Learned estimates of DFT results for possibly hypothetical materials (not simulated directly)

With ML-r²SCAN with HSE06 band edges, we obtain for Al at the Y position in SrY2Si3O10 [P-1] (in the growth that favours it most) (remark: further charges may be stable) a formation energy with Fermi level at valence band top (charge +2) of 0.07 eV.
With ML-r²SCAN with HSE06 band edges, we obtain for a native O interstitial in Ge2O3 [Cmc2_1] (in the growth that favours it most) (remark: further charges may be stable) a formation energy with Fermi level at valence band top (charge +2) of 1.68 eV.
Calculations on C at the S position in Ba3SnS5 [I4/mcm] (in the growth that favours it most) with ML-r²SCAN+rVV10 with HSE06 band edges (remark: further charges may be stable) yield a formation energy with Fermi level at valence band top (charge +2) of 2.75 eV.
With ML-r²SCAN with HSE06 band edges, we obtain for a native O interstitial in Ba4Si2O7F2 [P2_1/c] (in the growth that favours it most) (remark: further charges may be stable) a formation energy with Fermi level at valence band top (charge +2) of 1.10 eV.